Machine-learning estimates, not calculations

Bi on Si's site next to N on C's site in 3C-SiC in F-43m was studied in ML-estimated HSE06, where its pair binding energy at total charge 0 equals 0.44 eV.
Within surrogate HSE06, N on O's site next to a vacancy of O in monoclinic HfO2 is found to have a fixed-charge binding energy (q = -2) of -0.17 eV.